Neural-network predictions (not calculations)

We ran ML-r2SCAN on As<sub>2</sub>Si<sub>2</sub>Zr<sub>5</sub> (No. 64) and found that its intraband plasma energy at the r2SCAN level is 2.0 eV. When 1L-arsenene supported on Pt<sub>3</sub>Sn(111) is calculated with ML-r²SCAN+rVV10, the work of separation without relaxation is 1.5 J/m2. We ran ML-HSE06+SOC on the MgS<sub>0.3125</sub>Se<sub>0.6875</sub>/GaSb heterojunction, coherently strained to (001)-oriented GaSb (remark: this method failed a lab check) and found that its conduction-band edge of GaSb above that of MgS<sub>0.3125</sub>Se<sub>0.6875</sub> is -0.3 eV. When the hexagonal Co(10-10)/AlP(110) contact is calculated with ML-r²SCAN+rVV10 with HSE06 band edges (remark: this method failed a lab check), the n-type Schottky barrier height is 0.7 eV. When N<sub>S</sub> in Nd<sub>10</sub>S<sub>19</sub> (No. 86) is calculated with ML-r²SCAN with HSE06 band edges (remark: further charges may be stable; 4f levels left out), the ε(+/0) − E<sub>v</sub> is 0.2 eV. When the a-SiO<sub>2</sub>/a-HfO<sub>2</sub> interface with Sr–Ge oxide interlayer (cation ratio 50:50) is calculated with ML-r2SCAN (remark: a learned potential made the glass; this method failed a lab check; the HfO2 is largely crystalline), the shift in threshold voltage is -0.64 V. When CsMnO<sub>8</sub>S<sub>2</sub> (No. 12) is calculated with ML-r2SCAN, the hole effective mass is 8 m_0. When amorphous In<sub>16.8</sub>Zn<sub>8.6</sub>W<sub>7.4</sub>Ga<sub>4.5</sub>O<sub>62.8</sub> is calculated with ML-r2SCAN (remark: a learned potential made the glass), the low-frequency dielectric constant is 15. We ran ML-r2SCAN on GeHfO<sub>6</sub>Sn (No. 102) and found that its conduction-band effective mass is 0.4 m_0. When P-421c Pd4Se(001) on Pmc21 AlInN2(100) [wurtzite (11-20)] is calculated with ML-r²SCAN+rVV10 (remark: this method failed a lab check), the work of separation is 2.6 J/m2. We ran ML-RPBE on the (100) surface of Au<sub>5</sub>CaMg<sub>4</sub> (No. 123) and found that its E<sub>ads</sub>(H) from RPBE is -0.1 eV. When MgTiTeO6 (P-31c) is calculated with ML-r2SCAN (remark: without LO-TO splitting), the ω<sub>max</sub>(Γ) is 725 cm-1. We ran ML-r²SCAN+rVV10 on Ir(110) deposited on ZrSe<sub>2</sub>(0001) (remark: this method failed a lab check) and found that its work of separation is 1.6 J/m2. We ran ML-r²SCAN+rVV10 with HSE06 band edges on LaN(100) with a BiOCl(001) overlayer and found that its valence-band edge of BiOCl above that of LaN is -3.4 eV. When the GaAs<sub>0.125</sub>Sb<sub>0.875</sub>/In<sub>0.4375</sub>Ga<sub>0.5625</sub>As heterojunction, coherently strained to (110)-oriented AlAs<sub>0.875</sub>Sb<sub>0.125</sub> is calculated with ML-HSE06+SOC (remark: this method failed a lab check), the conduction-band edge of In<sub>0.4375</sub>Ga<sub>0.5625</sub>As above that of GaAs<sub>0.125</sub>Sb<sub>0.875</sub> is -0.4 eV. We ran ML-RPBE on the (100) surface of BPt<sub>2</sub> (No. 205) and found that its E<sub>ads</sub>(H) from RPBE is -0.3 eV.